# Neural-network predictions for real and hypothetical materials (not first-principles results)

ML-r2SCAN predicts that a ZrBa/a-HfO₂ stack (remark: a learned potential made the glass; this method failed a lab check) has a Φ_m,eff of 3.26 eV.

ML-r2SCAN gives a LuMn/a-HfO₂ stack, with 4.5 O/nm² at the interface (remark: a learned potential made the glass; this method failed a lab check) a Φ_m,eff of 3.40 eV.